At the ML-r²SCAN with HSE06 band edges level, the Pt3Ga/O-terminated diamond(001) interface (remark: this method failed a lab check) shows an n-type Schottky barrier height of 2.88 eV.